Rough figures, taken from calculations and perturbed at random

Compound	Space group	System	Functional	Remark	Result
monoclinic HfO₂	P2₁/c	F-on-O substitution	approximate HSE	-	acceptor ionization energy (0/−) 5.71 eV
zinc-blende CdTe	-	As-on-Te substitution	approximate HSE	the host may rearrange around As_Te(+1)	ε(+/−) − Ev 0.09 eV
bixbyite In₂O₃	Ia3̄	defect pair of a missing In atom and a Mg-on-In substitution	approximate HSE	-	binding energy Eb (neutral defects, positive = bound) 0.79 eV
ordered Hf₀.₅Zr₀.₅O₂	Pc	defect pair of an interstitial H atom and a W-on-Hf substitution, ordered arrangement of the alloy atoms	approximate HSE	-	ε(+/0) − Ev 3.77 eV
h-BN	P6₃/mmc	defect pair of an interstitial H atom and a Mg-on-B substitution	approximate HSE	-	ε(+/0) − Ev 0.56 eV
4H-SiC	-	defect pair of an interstitial N atom and an interstitial N atom	approximate HSE	N_i can rearrange into a lower defect	binding energy Eb ((Nᵢ–Nᵢ)× formed from Nᵢ× + Nᵢ×, positive = bound) 2.75 eV
tetragonal SnO	-	He hopping between interstitial positions, net charge 0	approximate r²SCAN	-	migration barrier within the (0 0 1) plane 0.55 eV
InGaZnO4	P2/m	W on In's site next to interstitial H, an ordered alloy	approximate HSE	-	binding energy Eb (neutral defects, positive = bound) -0.29 eV
hexagonal GaN	-	defect pair of a C-on-N substitution and a B-on-Ga substitution	approximate HSE	-	Ec − ε(0/−) 2.21 eV
wurtzite ZnO	P6₃mc	defect pair of a S-on-O substitution and an Al-on-Zn substitution	approximate HSE	-	binding energy Eb (neutral defects, positive = bound) -0.42 eV
2H-AlN	-	defect pair of a Si-on-Al substitution and a C-on-N substitution	approximate HSE	-	binding energy Eb (EF at midgap, positive = bound) 1.26 eV
corundum (Al₂O₃)	-	defect pair of a Zr-on-Al substitution and a Ge-on-Al substitution	approximate HSE	some electrons of Ge_Al–Zr_Al(-4) may be the host's own; Ge_Al–Zr_Al(-4) may not be converged; the host may rearrange around Ge_Al–Zr_Al(-4); some electrons of Ge_Al(-3) may be the host's own	binding energy Eb ((Ge_Al–Zr_Al)′′′′ formed from Ge_Al′′′ + Zr_Al′, positive = bound) 1.48 eV
ZrSiO4	I41/amd	N on O's site	approximate HSE	-	donor ionization energy (+/0) 4.59 eV
Hf1 O4 Si1	I4₁/amd	defect pair of an Y-on-Hf substitution and a B-on-Si substitution	approximate HSE	-	binding energy Eb ((B_Si–Y_Hf)× formed from B_Si• + Y_Hf′, positive = bound) 1.03 eV
CuAu-I ordered In₀.₅Ga₀.₅As	-	defect pair of a Te-on-As substitution and a Si-on-In substitution, ordered arrangement of the alloy atoms	approximate HSE	-	binding energy Eb (neutral defects, positive = bound) -0.46 eV
diamond cubic Si	-	defect pair of substitutional P and substitutional Al	approximate HSE	-	binding energy Eb ((Al_Si–P_Si)× formed from Al_Si′ + P_Si•, positive = bound) 0.72 eV